CrF3 (space group Fd-3m), at 300 K / ML-r2SCAN+U / phonon thermal conductivity of the isotopically pure crystal 11.6 W m⁻¹ K⁻¹
KZnVSe4 (space group Imma) / ML-DFT-r2SCAN / conduction-band effective mass 1.43 m₀
Ca2Ga2O5 (space group Pbam) / ML-r2SCAN+U / conduction-band effective mass 0.38 m₀
Cu2Ga2TeS3 (space group C2), O on Ga's site, in the growth that favours it most / ML-r2SCAN with HSE06 band edges (remark: further charges may be stable) / defect formation energy at mid-gap 3.05 eV
Sc4SeS5 (space group Cm), Se and Sc on each other's sites, charge: 0 / ML-r2SCAN+rVV10 / site-exchange energy for two neighboring atoms 5.46 eV
YSbO4 (space group I41/a) / ML-DFT-r2SCAN / electronic contribution to the dielectric constant from r2SCAN 4.01
Sn (elemental tin) (space group Fd-3m), isolated Ni solute atom / ML-DFT-r2SCAN / enthalpy of solution from the pure element 1.28 eV
Pm-3m TbMg(111) on P6/mmm LaGa2(10-11) / ML-r2SCAN+rVV10 (remark: this method failed a lab check) / W_sep 2.17 J m-2
monolayer PdSe2 on TaN(110) / ML-r2SCAN+rVV10 with HSE06 band edges (remark: this method failed a lab check) / Schottky barrier to the conduction band 1.19 eV
Cd2Co3Ni2Hg3 (space group P4/nmm) / ML-DFT-r2SCAN / enthalpy of formation 0.10 eV/atom
melt-quenched amorphous Se23S77 (at.%) / ML-r2SCAN+rVV10 (remark: a learned potential made the glass) / formation energy 0.08 eV/atom
Sr3(BO3)2 (strontium orthoborate) (space group Pnnm), Zn in an interstitial position (Zn_i) / an ML model of the study of a defect (r2SCAN, against HSE06's band edges) (remark: further charges may be stable) / E_form (mid-gap Fermi level, growth conditions favoring the defect) 2.15 eV
RbTlSr2I6 (space group R3) / ML-r2SCAN+rVV10 / mh 4.9 m₀
Sc2S3 (scandium sesquisulfide) (space group Fddd), Au in an interstitial position (Au_i), defect formation energy minimized over growth conditions / ML-r2SCAN with HSE06 band edges (remark: further charges may be stable) / defect formation energy at mid-gap 0.70 eV
YPdZn (space group Pnma), zinc–palladium anti-site defect pair, charge: 0 / ML-DFT-r2SCAN / site-exchange energy for two neighboring atoms 0.75 eV
SrS (strontium sulphide) (space group F-43m), Sr on the S site (Sr_S), defect formation energy minimized over growth conditions / ML-r2SCAN with HSE06 band edges (remark: further charges may be stable) / defect formation energy at mid-gap 1.12 eV